Learned estimates of DFT results for materials that may not exist.

According to ML-r2SCAN meta-GGA, NbNi3P3 (Pmmn) has a ħω of the lowest plasmon of 21.6 eV.

At the ML-r2SCAN meta-GGA level, ScNb2Ga4 (I4/mmm) shows a speed of sound (transverse waves) of 3.34 km/s.

At the ML-r²SCAN+U level, AgBa2V2F11 (I4/mmm) shows an estimated direct band gap of 1.69 eV.

According to ML-r²SCAN+rVV10 shifted to the HSE06 gap, In4AlSb5 (R3m) has an estimated E_onset − Eg of 0.093 eV.

At the ML-r2SCAN meta-GGA level, HfMo13P9 (P-6m2, #187) shows a ħω of the lowest plasmon of 23.1 eV.

According to ML-HSE06 hybrid DFT, Am2MoO6 (I41/acd, #142) has a refractive index of 2.16.

At the ML-r2SCAN meta-GGA level, SrIrAs2 (R-3m) shows a ρ × λ (best axis) of 16.0 ×10⁻¹⁶ Ω m².

At the ML-r2SCAN meta-GGA level, Ba6FeIn (I4/mmm, #139) shows a DOS at the Fermi level of 0.72 per eV per atom.

At the ML-r2SCAN meta-GGA level, the O8P2PbSr2(11-1) surface (C2/m, #12) shows an ESS − EV (filled surface states) of 0.310 eV.

According to ML-r2SCAN meta-GGA, Al4AuCa2Pt3 (P-4m2, #115) has a ρ0 × λ of 13.2 ×10⁻¹⁶ Ω m².

At the ML-r²SCAN+rVV10 level, Ag2HgS2 (C2/m, #12) shows a cohesive energy of 2.76 eV atom⁻¹.

At the ML-r²SCAN+rVV10 level, CuH6IO3Se3 (P-1, #2) shows an estimated direct band gap of 0.90 eV.